BaCaAl2ZnAg2 (R-3m) was studied in ML-r2SCAN, where its plasma energy equals 4.4 eV.

Within ML-r2SCAN, Y2Fe3Co14 (P2/c) is found to have a plasma energy of 3.5 eV.

Within ML-r2SCAN, Cd4SbSe (P4/mmm) is found to have a plasma energy of 4.0 eV.

Within ML-r2SCAN, Sc2VMg9 (P-1) is found to have a plasma energy of 2.7 eV.

IrGa6Au (P4/mmm) was studied in ML-r2SCAN, where its plasma energy equals 5.7 eV.

Within ML-r2SCAN, Cr2N (Pnma) is found to have a plasma energy of 1.8 eV.

Within ML-r²SCAN+rVV10, RhSbW2 (P4/mmm) is found to have a plasma energy of 5.4 eV.

La2TiPt4Ge3 (P-4m2) was studied in ML-r2SCAN, where its plasma energy equals 2.8 eV.

Within ML-r2SCAN, La3Sc4Co3Ni9Ir (P4/mmm) is found to have a plasma energy of 2.4 eV.

Y3Ni2Pd (P4/mmm) was studied in ML-r2SCAN, where its plasma energy equals 5.5 eV.

Within ML-r2SCAN, MnZn (Cmcm) is found to have a plasma energy of 4.2 eV.

Y3S2Ga3Ge (P-62m) was studied in ML-r2SCAN, where its plasma energy equals 3.4 eV.